{"compound": "cubic La₁₀In₃Cu₃Bi₂", "space_group": "P4₃32", "method": "ML-r2SCAN, quasi-harmonic to first order", "mean linear thermal expansion coefficient at 300 K from r2SCAN [×10⁻⁶ K⁻¹]": 13.0}
{"compound": "monoclinic Ir₂Al₈Ge", "space_group": "C2/m", "method": "ML-r2SCAN, quasi-harmonic to first order", "mean linear thermal expansion coefficient at 300 K from r2SCAN [×10⁻⁶ K⁻¹]": 10.1}
{"compound": "monoclinic Sr₂SnSe₂S₂", "space_group": "P2₁/m", "method": "ML-DFT-r2SCAN", "average linear thermal expansivity at T = 300 K [×10⁻⁶ K⁻¹]": 19.7}
{"compound": "tetragonal Hf₂₄Cu₄Ag₃Sb₈Pd₉", "space_group": "P4/mmm", "method": "ML-r2SCAN, quasi-harmonic to first order", "mean linear thermal expansion coefficient at 300 K from r2SCAN [×10⁻⁶ K⁻¹]": 9.6}
{"compound": "monoclinic Ir₄CuB₃", "space_group": "P2₁/c", "method": "ML-DFT-r2SCAN", "average linear thermal expansivity at T = 300 K [×10⁻⁶ K⁻¹]": 7.0}
{"compound": "orthorhombic Ta₄Fe₂Co₂₃Ni₆Rh", "space_group": "Imm2", "method": "ML-r2SCAN, quasi-harmonic to first order", "mean linear thermal expansion coefficient at 300 K from r2SCAN [×10⁻⁶ K⁻¹]": 9.9}
{"compound": "Ge4TeO3", "space_group": "R3m", "method": "ML-r2SCAN+rVV10", "average linear thermal expansivity at T = 300 K [×10⁻⁶ K⁻¹]": 13.9}
{"compound": "orthorhombic Nb₈CuNi₇", "space_group": "Cmcm", "method": "ML-r2SCAN, quasi-harmonic to first order", "mean linear thermal expansion coefficient at 300 K from r2SCAN [×10⁻⁶ K⁻¹]": 8.4}
{"compound": "monoclinic ScGa₇N₈", "space_group": "Cm", "method": "ML-DFT-r2SCAN", "average linear thermal expansivity at T = 300 K [×10⁻⁶ K⁻¹]": 3.7}
{"compound": "rhombohedral ZrGeO₃", "space_group": "R3̄", "method": "ML-r2SCAN, quasi-harmonic to first order", "mean linear thermal expansion coefficient at 300 K from r2SCAN [×10⁻⁶ K⁻¹]": 10.2}
{"compound": "triclinic Sr₄GeN₄", "space_group": "P1̄", "method": "ML-r2SCAN, quasi-harmonic to first order", "mean linear thermal expansion coefficient at 300 K from r2SCAN [×10⁻⁶ K⁻¹]": 10.0}
{"compound": "trigonal LaSbGeO₆", "space_group": "P3̄1c", "method": "ML-r2SCAN, quasi-harmonic to first order", "mean linear thermal expansion coefficient at 300 K from r2SCAN [×10⁻⁶ K⁻¹]": 4.1}
{"compound": "tetragonal TcSi₂", "space_group": "I4/mmm", "method": "ML-r2SCAN, quasi-harmonic to first order", "mean linear thermal expansion coefficient at 300 K from r2SCAN [×10⁻⁶ K⁻¹]": 8.3}
{"compound": "cubic Mg₃Pd₂₀P₆", "space_group": "Fm3̄m", "method": "ML-DFT-r2SCAN", "average linear thermal expansivity at T = 300 K [×10⁻⁶ K⁻¹]": 13.7}
{"compound": "monoclinic Sr₃In₇Ga₄", "space_group": "C2/m", "method": "ML-DFT-r2SCAN", "average linear thermal expansivity at T = 300 K [×10⁻⁶ K⁻¹]": 19.4}
{"compound": "Hg3Sb4W4S4", "space_group": "I-42m", "method": "ML-r2SCAN, quasi-harmonic to first order", "mean linear thermal expansion coefficient at 300 K from r2SCAN [×10⁻⁶ K⁻¹]": 8.8}
{"compound": "trigonal Ni₅Sb₆Te₁₁", "space_group": "P3₁", "method": "ML-r2SCAN+rVV10, quasi-harmonic to first order", "mean linear thermal expansion coefficient at 300 K from r2SCAN [×10⁻⁶ K⁻¹]": 12.8}
{"compound": "monoclinic Li₂In₆Te₃As₄S", "space_group": "P2₁", "method": "ML-r2SCAN+rVV10, quasi-harmonic to first order", "mean linear thermal expansion coefficient at 300 K from r2SCAN [×10⁻⁶ K⁻¹]": 6.5}
{"compound": "Hf5Ga2TeS8", "space_group": "I4/mmm", "method": "ML-r2SCAN+rVV10", "average linear thermal expansivity at T = 300 K [×10⁻⁶ K⁻¹]": 11.8}
{"compound": "rhombohedral boron sulfide", "space_group": "R3", "method": "ML-DFT-r2SCAN", "average linear thermal expansivity at T = 300 K [×10⁻⁶ K⁻¹]": 16.5}
{"compound": "rhombohedral W₃Sn₂Cr₂", "space_group": "R3̄m", "method": "ML-r2SCAN, quasi-harmonic to first order", "mean linear thermal expansion coefficient at 300 K from r2SCAN [×10⁻⁶ K⁻¹]": 8.8}
{"compound": "cubic ScVFeSn", "space_group": "F4̄3m", "method": "ML-r2SCAN, quasi-harmonic to first order", "mean linear thermal expansion coefficient at 300 K from r2SCAN [×10⁻⁶ K⁻¹]": 12.9}
{"compound": "orthorhombic Mn₃Ba₄", "space_group": "Immm", "method": "ML-r2SCAN, quasi-harmonic to first order", "mean linear thermal expansion coefficient at 300 K from r2SCAN [×10⁻⁶ K⁻¹]": 19.8}
{"compound": "tetragonal GaAlSb₂", "space_group": "I4̄2d", "method": "ML-r2SCAN+rVV10", "average linear thermal expansivity at T = 300 K [×10⁻⁶ K⁻¹]": 5.4}
{"compound": "rhombohedral Lu₆IrO₁₂", "space_group": "R3̄", "method": "ML-DFT-r2SCAN", "average linear thermal expansivity at T = 300 K [×10⁻⁶ K⁻¹]": 7.5}
{"compound": "GaBAs2", "space_group": "P-421m", "method": "ML-r2SCAN, quasi-harmonic to first order", "mean linear thermal expansion coefficient at 300 K from r2SCAN [×10⁻⁶ K⁻¹]": 5.8}
{"compound": "monoclinic La₃MoO₆", "space_group": "P2₁/c", "method": "ML-r2SCAN, quasi-harmonic to first order", "mean linear thermal expansion coefficient at 300 K from r2SCAN [×10⁻⁶ K⁻¹]": 7.7}
{"compound": "monoclinic strontium pyrovanadate", "space_group": "C2/c", "method": "ML-r2SCAN, quasi-harmonic to first order", "mean linear thermal expansion coefficient at 300 K from r2SCAN [×10⁻⁶ K⁻¹]": 5.7}
{"compound": "Cu4Ir", "space_group": "I4/m", "method": "ML-r2SCAN, quasi-harmonic to first order", "mean linear thermal expansion coefficient at 300 K from r2SCAN [×10⁻⁶ K⁻¹]": 12.3}
{"compound": "orthorhombic AsSiN₂", "space_group": "Pna2₁", "method": "ML-DFT-r2SCAN", "average linear thermal expansivity at T = 300 K [×10⁻⁶ K⁻¹]": 4.3}
{"compound": "monoclinic K₈RaV₄Sn₃O₁₈", "space_group": "Pm", "method": "ML-r2SCAN, quasi-harmonic to first order", "mean linear thermal expansion coefficient at 300 K from r2SCAN [×10⁻⁶ K⁻¹]": 17.7}
{"compound": "MgPtO3", "space_group": "P21/c", "method": "ML-r2SCAN, quasi-harmonic to first order", "mean linear thermal expansion coefficient at 300 K from r2SCAN [×10⁻⁶ K⁻¹]": 6.7}